ML-r2SCAN predicts that ZrMgN2(01-13) surface (P3m1) (from the bulk band edges) has a VBM depth below vacuum of 4.28 eV.
ML-HSE06 gives the (10-2) surface of C24H28N4O4 (P-1) (from the bulk band edges) a VBM depth below vacuum of 5.98 eV.
ML-r2SCAN predicts that the (0001) surface of NaGaTeO5 (R3) (from the bulk band edges) has a VBM depth below vacuum of 6.20 eV.
ML-r2SCAN predicts that C18H20O8P2Pb(102) surface (C2) (from the bulk band edges) has a VBM depth below vacuum of 6.24 eV.